A fitted model's guesses.

ML-r²SCAN predicts that CsNCl4 (Pbcm) has a magnetic moment per atom of 0.000 μB/atom. ML-r²SCAN predicts that CaPd6In6 (Immm) has a VLT (10 nm film) of 29.7 %. ML-r²SCAN predicts that Cu2GeTe (Amm2) has an ε_2^inter(5 eV) of 8.6. ML-r²SCAN gives GePdSe (I4/mmm) a cohesive energy of the solid of 3.82 eV per atom.